Estimated by a model fitted to DFT

Pm-3m TbZn(100) on Pm-3m VTc(110) by estimated r2SCAN+rVV10 → work of separation (WoS) 3.62 J/m2
Fd-3m NdMg2(110) on Im-3m Li(100) by estimated r2SCAN+rVV10 → work of separation (WoS) 1.29 J/m2